SrAlOF₃ (#14), at a temperature of 300 K
functional: ML-r²SCAN
κ_lat without phonon-isotope scattering: 2.4 W m⁻¹ K⁻¹

NaBiCr₂O₈ (#119), Mg_Na defect, in the growth regime where the defect forms most readily
functional: ML-r²SCAN with HSE06 band edges
remark: further charges may be stable
formation energy ΔEf with the Fermi level at the center of the bandgap: -0.1 eV

SrSc₂ZrO₆ (#146)
functional: ML-r²SCAN
effective mass of holes: 4 m_0

ScN₀.₁₄O₁.₂₉/4H-SiC
functional: ML-r²SCAN with hybrid band edges
remark: a learned potential made the glass; this method failed a lab check
electron barrier height: 0.4 eV

Pt₄Au₃Si (#166)
functional: ML-r²SCAN
formation energy per atom: -0.2 eV atom⁻¹

largely disordered BaMo on amorphous HfO2
functional: ML-r²SCAN
remark: a learned potential made the glass; this method failed a lab check
EWF: 3.3 eV

SiO₂ with a Ta₃Zn metal gate
functional: ML-r²SCAN
remark: a learned potential made the glass; this method failed a lab check
EWF: 4.0 eV

Cs₂TcBr₆ (#225)
functional: ML-r²SCAN and r²SCAN+rVV10
static relative permittivity: 5.6